Estimated by a model fitted to DFT

formula  method  remark  work of separation [J/m²]
Pnma IrSi(010) on P-3m1 CaCd2Sb2(0001)  estimated r2SCAN+rVV10  this method failed a lab check: work of separation  1.39
BiO2(111)/HgF2(111) stack  estimated r2SCAN+rVV10  -  1.34
LiAlSi(100)/BaPbO3(100) stack  estimated r2SCAN+rVV10  -  3.47
SrTl(110)/V3Si(110) stack  estimated r2SCAN+rVV10  -  2.13
InGaO3(0001)/CaS(100) stack  estimated r2SCAN+rVV10  -  0.7
Pt2Si3(0001)/Ta(100) stack  estimated r2SCAN+rVV10  -  4.41
SiC(100) [F-43m]/Sr4P2O(001) stack  estimated r2SCAN+rVV10  -  2.05
I41md TaP(101) on Fm-3m La(100)  estimated r2SCAN+rVV10  -  3.38
Im-3m Na(110) on R3m KBrO3(11-20)  estimated r2SCAN+rVV10  this method failed a lab check: work of separation  0.86
BaMoO4(001)/ZnSe(100) stack  estimated r2SCAN+rVV10  -  0.72
NiAl(110)/Nb5B6(010) stack  estimated r2SCAN+rVV10  -  3.89
Si(100)/FeAs2(010) stack  estimated r2SCAN+rVV10  -  2.07
P6/mmm ScB2(10-11) on Fd-3m SrPd2(110)  estimated r2SCAN+rVV10  -  2.72
PdCu3(100)/AgCl(100) stack  estimated r2SCAN+rVV10  this method failed a lab check: work of separation  1.4
Ti3AlC2(0001)/NdMg2(111) stack  estimated r2SCAN+rVV10  -  2.84
MgAu(111)/V5Si3(101) stack  estimated r2SCAN+rVV10  -  2.49
ZrSi2(021)/LaScO3(001) stack  estimated r2SCAN+rVV10  this method failed a lab check: work of separation  1.35
Ta2C(01-11)/Ta2O5(100) stack  estimated r2SCAN+rVV10  this method failed a lab check: work of separation  2.15
La2BiO2(101)/VTc(110) stack  estimated r2SCAN+rVV10  -  2.31
ZrRu(100)/Co2Si(100) stack  estimated r2SCAN+rVV10  -  5.4
Rh(001)/MoN(10−10) (δ-MoN structure) interface  estimated r2SCAN+rVV10  this method has passed no lab check, and failed one on pairs that react  3.79
Rh(111) on B-ended MgB2(10−14) (aluminium diboride structure)  estimated r2SCAN+rVV10  this method has passed no lab check, and failed one on pairs that react  3.96
TbHg(111)/bcc W(111) stack  estimated r2SCAN+rVV10  -  3.57
TmNiSb(110)/SnS(100) stack  estimated r2SCAN+rVV10  -  1.16
Pd(111)/TaN(10−11) (ε-TaN structure) interface  estimated r2SCAN+rVV10  this method has passed no lab check, and failed one on pairs that react  3.58
ZrRu(110)/Ni3C(10-14) stack  estimated r2SCAN+rVV10  -  4.61
Ru(0001)/RbDyO2(0001) stack  estimated r2SCAN+rVV10  this method failed a lab check: work of separation  0.44
Hf3AlN(001)/MgGeO3(11-1) stack  estimated r2SCAN+rVV10  this method failed a lab check: work of separation  2.29
Nb2AlC(10-10)/PbTe(100) stack  estimated r2SCAN+rVV10  this method failed a lab check: work of separation  1.31
Al(001)/Si2N2O(010) (sinoite structure) interface  estimated r2SCAN+rVV10  this method failed its lab check  1.76
Pm-3n V3Ge(111) on P63mc ZnO(0001)A  estimated r2SCAN+rVV10  this method failed a lab check: work of separation  3.92
Sb2Te(0001)/ZrTe(11-20) stack  estimated r2SCAN+rVV10  -  0.88